Estimates for ideal, clean interfaces

ML-r²SCAN+rVV10 gives Ca<sub>2</sub>PI(10-14) on a BaHCl(001) substrate an ideal work of separation of 0.75 J m-2.